| Formula | Symmetry | System | Theory | Remark | Result |
|---|---|---|---|---|---|
| bilayer Au2S | - | - | ML-r2SCAN+rVV10 | this method failed a lab check | work of adhesion 0.357 J m⁻² |
| Al2S3 | I41/amd | Mg on Al's site | ML-r2SCAN with HSE06 band edges | further charges may be stable | (-1/0) level relative to the valence band maximum 0.47 eV |
| Cd3MoN4 | Pmn21 | (010) surface | an ML model of the study of adsorption in HSE06+D4 (starting from r2SCAN's structures) | - | HSE06+D4 adsorption energy of sulfur -0.13 eV |
| a-Zr–Ti–O (22.7 at.% Zr, 10.7 at.% Ti and 66.7 at.% O) | - | - | ML-r2SCAN+rVV10 | a learned potential made the glass | density ρ 5.06 g/cm^3 |
| Ga4Cu6La | P-6m2 | - | ML-r²SCAN | - | formation energy from the elements -0.26 eV atom⁻¹ |
| Ga2Au2Ba | P4/nmm | (001) facet | ML-r²SCAN | - | work function φ 1.96 eV |
| Pmmn CuTe(001) on Pmn21 Cu2MgSiS4(010) | - | - | ML-r2SCAN+rVV10 with HSE06 band edges | this method failed a lab check | barrier height ΦBn 1.97 eV |
| Ta3LaO9 | P63/m | - | ML-r²SCAN | without LO-TO splitting | top zone-centre optical mode 934 cm-1 |
| BaKO3 | Pm-3m | - | ML-r2SCAN, quasi-harmonic to first order | - | mean linear thermal expansion coefficient at room temperature from r2SCAN 25.9 10⁻⁶/K |
| CrN (100) (Fm-3m)/BaSrTi2O6 (100) (I4mm) [perovskite (110)] interface, coincidence cell 2 | - | - | ML-r2SCAN+rVV10 with HSE06 band edges | - | valence band offset Ev(CrN) − Ev(BaSrTi2O6) 2.21 eV |
| In3Li5As2O10 | P-1 | - | ML-HSE06, on the structure from r2SCAN+U | - | optical dielectric constant 3.59 |
| β-AlIn0.25Ga0.75O3/β-AlGaO3 on β-Ga2O3(001) | - | - | an ML model of a dielectric-dependent hybrid + SOC | this method failed a lab check | valence band offset Ev(β-AlIn0.25Ga0.75O3) − Ev(β-AlGaO3) -0.03 eV |
| SnAl2Hf | P4/mmm | (212) facet | ML-r²SCAN | - | surface energy γ 0.87 J m⁻² |
| GaCu4Ba2Si3 | P-4m2 | one silicon and one copper atom with their lattice sites swapped, charge: 0 | ML-r²SCAN | - | formation energy of a close antisite pair 0.09 eV |
| Ca4PCl5 | C2/m | - | ML-r2SCAN+rVV10 | without LO-TO splitting | top zone-centre optical mode 315 cm-1 |
| amorphous Ga16S42Se42 | - | - | ML-r2SCAN with HSE06's shift | a learned potential made the glass; this method failed a lab check | predicted optical band gap Eg from the Tauc plot 1.48 eV |
| InGeSiSb | Pmc21 | - | ML-r²SCAN | - | optical dielectric constant 15.2 |
| Mg2ZnV3O8 | P213 | - | ML-r²SCAN | - | bulk modulus K 174 GPa |
| a-InGeTe (atomic ratio In:Ge:Te = 35:41:24) | - | - | ML-r2SCAN with HSE06's shift | a learned potential made the glass; this method failed a lab check | predicted optical band gap Eg from the Tauc plot 0.27 eV |
| Rh4Hg44Ce3La9 | F-43m | - | ML-r²SCAN | - | predicted Eg 0.00 eV |
| Mg(0001) on Nb2C(01−11) (anti-CdI2 structure) | - | - | ML-r2SCAN+rVV10 | this method failed a lab check | interfacial work of separation 2.26 J m⁻² |
| GaN (0001) with a Nb3Sn overlayer | - | - | ML-r2SCAN with HSE06 band edges | this method failed a lab check | barrier height ΦBn 0.68 eV |
| SrP2S6 | C2/c | - | ML-r2SCAN+rVV10 | without LO-TO splitting | top zone-centre optical mode 640 cm-1 |
| a-GeSiAsTeSe (atomic ratio Ge:Si:As:Te:Se = 9:14:31:32:14) | - | - | an ML model of a learned potential | - | density ρ 4.50 g/cm^3 |
| silicon disulfide | C2/c | (10-1) facet | ML-r2SCAN+rVV10 | - | VBM depth below vacuum 6.56 eV |
| Na4CaSi2S6 | C2 | - | ML-HSE06 | - | predicted Eg 4.14 eV |
| I4/mcm CsN3(110) on C2/c SrGa4O7(100) | - | - | ML-r2SCAN+rVV10 with HSE06 band edges | - | valence band offset Ev(CsN3) − Ev(SrGa4O7) 0.92 eV |
| silicon carbide | F-43m | boron incorporated on the carbon sublattice | ML-r²SCAN | further charges may be stable | (-1/0) level relative to the valence band maximum 0.72 eV |
| amorphous La90Si10 oxide | - | - | ML-r2SCAN+rVV10 | a learned potential made the glass | density ρ 6.00 g/cm^3 |
| ZnMo3 | Pm-3m | - | ML-r2SCAN, from the Fermi surface | - | ⟨ħω_p⟩ 4.75 eV |
| Si3N4 (10-10) (P31c)/SnO2 (110) (P42/mnm) interface | - | - | ML-r2SCAN+rVV10 with HSE06 band edges | - | valence band offset Ev(Si3N4) − Ev(SnO2) 1.72 eV |
| amorphous SiO2/HfO2 interface modified by an oxide layer of 75 at.% Ga and 25 at.% Tc on a cation basis | - | - | ML-r²SCAN | a learned potential made the glass; this method failed a lab check; the HfO2 is largely crystalline | Vt shift 0.019 V |